Approximate values: calculated results with some random noise added.

[approximate DFT (r2SCAN)] The charge-state transition level (+/−) referenced to the VBM for a substitutional Si impurity adjacent to a substitutional As impurity in diamond (carbon) is about 3.92 eV.
Going by approximate r2SCAN (VASP, relaxed), the ΔSBH for electrons for Si-site Ga at the junction of amorphous Ti₀.₅₀(Si,Ge)0.50 with Si₀.₅Ge₀.₅ (sample no. 14, layer 2, site no. 1, local environment: 2 Ge, 2 Si) should be about 0.2 eV.
Approximate hybrid DFT (HSE06) predicts the pairing energy for neutral pair from neutral constituents (positive means attraction) for a native O interstitial adjacent to a substitutional S impurity at the O site in monoclinic hafnium oxide (remark: S_O–O_i(0) has rearranged away from the named sites) to be 1.31 eV.
Note that the approximate hybrid DFT (HSE06) energy change on moving the impurity from bulk silicon to the interface for Ge on (110) Si with Zn substitution for either Ge or Si at the interface (1.59×10¹⁴ per cm²) is about -0.90 eV.
The predicted Ec(Ba₃As₂O₈) - Ec(La₂O₃) for R3̄m Ba₃As₂O₈(011̄2) grown on Ia3̄ La₂O₃(110), using approximate r2SCAN+rVV10 with HSE06 band edges, is -0.3 eV.
Evaluating the segregation energy at the most favorable site for Al with Te in solid solution (450 K) with approximate DFT (r2SCAN) gives -1.20 eV.
Based on approximate hybrid DFT (HSE06), the charge-state transition level (2+/+) under the CBM for N on O's site next to Sr on Hf's site in HfO2 (Pca21) is estimated at about 5.02 eV.
Our approximate DFT (r2SCAN) estimate of the formation energy ΔEf per vacancy for vacancy-assisted diffusion of substitutional Mo on Ta sites in bcc tantalum is 2.78 eV.
System: P63/mmc Ru(10-11) on P3221 SiO2(10-10) (remark: this method failed a lab check: a barrier's change between two metals on one substrate); functional: approximate r2SCAN+rVV10 with HSE06 band edges; Schottky barrier Φp: 4.31 eV.
Going by approximate HSE06+SOC, the Ev(Si₀.₂₈₁₂₅Ge₀.₇₁₈₇₅) - Ev(Si₀.₆₈₇₅Ge₀.₃₁₂₅) for Si0.28125Ge0.71875/Si0.6875Ge0.3125 on Si0.5Ge0.5(001) should be about 0.42 eV.
The table lists the approximate DFT (r2SCAN) Gibbs free energy of grain boundary segregation for Pt with In in solid solution (850 K) as 0.04 eV.
The table lists the approximate PBE0 charge-state transition level (+/0) referenced to the VBM for a substitutional Mg impurity at the Al site adjacent to a substitutional C impurity at the Al site in alpha-alumina (No. 167) as 1.28 eV.
The table lists the approximate hybrid DFT (HSE06) interfacial segregation energy relative to bulk Si₀.₂₅Ge₀.₇₅ for substitutional Mg on Ge or Si sites at the Ge/Si₀.₂₅Ge₀.₇₅(001) interface (1.59×10¹⁴ per cm²) (remark: the alloy is an ordered stand-in) as about -0.2 eV.
Here the interfacial segregation energy relative to bulk GaN for Mn in place of Al or Ga at the interface of Al0.25Ga0.75N on GaN(0001) (2.85×10¹⁴ per cm²) is given by approximate DFT (r2SCAN) as -0.08 eV.
Applied to Fm3̄m GeTe(110) grown on Pnma LaInO₃(001), approximate r2SCAN+rVV10 with HSE06 band edges gives the Ev(GeTe) - Ev(LaInO₃) as 3.07 eV.
The approximate DFT (r2SCAN) prediction for the highest saddle-point energy for solute jumps of vacancy-assisted diffusion of substitutional Ru on Cu sites in fcc copper is 1.36 eV.
